K<sub>2</sub>PdSi<sub>5</sub>S<sub>12</sub> (#140), C on the Pd site | ML-DD-RSH-CAM (remark: further charges may be stable) | E(-/0) - E<sub>VBM</sub> 3.24 eV
Ca<sub>4</sub>SnS<sub>5</sub> (#11) | ML-r2SCAN meta-GGA | ΔE<sub>f</sub> -2.03 eV atom⁻¹
SbGeTe3 (R-3), (0001) surface, from the bulk band edges | ML-r2SCAN+rVV10 | VBM depth below vacuum 4.68 eV
InPS<sub>4</sub> (#82), F on the S site | ML-HSE06 hybrid DFT (remark: further charges may be stable) | E(0/+) - E<sub>VBM</sub> 1.77 eV
ordered ZnSi<sub>0.75</sub>Sn<sub>0.25</sub>Sb<sub>0.5</sub>P<sub>1.5</sub> (#5) | ML-r2SCAN meta-GGA | ε(0) 13.4
Pb in Ag at 900 K | ML-r2SCAN meta-GGA | intergranular segregation free energy -0.27 eV
interface between VCoSi and SiGe(001) | ML-r2SCAN meta-GGA | interfacial energy γ 1.69 J/m²
(101) YSc<sub>7</sub>CS<sub>4</sub> surface (#139) | ML-DFT (PBEsol) | electron work function 3.14 eV